Calculated results with some random noise added

approximate HSE gives C migration by the vacancy mechanism in In2O3 (space group Ia-3) (bixbyite, on O's site, paired with a vacancy of O, charge 0) (remark: r2SCAN's barrier changed by -0.36 eV from the smaller supercell to the larger, so it may not be converged in the cell's size) a migration barrier (at least along [1 1 1]) of 2.45 eV.